ML-r2SCAN meta-GGA predicts that SnPbS2O6 in C2/m has an ε_∞ of 4.02. ML-HSE06 hybrid DFT gives Ra2PrSbO6 in R-3, No. 148 an ε_∞ of 3.90. ML-HSE06 hybrid DFT gives Li10ScTaH2W6O28 in R3, No. 146 an ε_∞ of 3.39. ML-HSE06 hybrid DFT predicts that BaCaFe2As2F2 in P4mm, No. 99 has an ε_∞ of 10.0.